These calculated values have been blurred a little, so none is exact

Q: What does approximate HSE06 hybrid DFT give for a vacancy–Mg defect pair (v(Al)–Mg(Al)) in sapphire (aluminum oxide) (remark: Mg_Al–v_Al can rearrange into a lower defect)?
A: The transition level ε(−1/−2) measured down from the CBM is 6.42 eV.